Within an ML model of a dielectric-dependent hybrid+SOC, the Na0.5Ag0.5TaO3/KNb0.25Sb0.75O3 heterojunction on KTaO3(001) (remark: this method failed a lab check) is found to have a valence band offset (Na0.5Ag0.5TaO3 relative to KNb0.25Sb0.75O3) of 0.77 eV.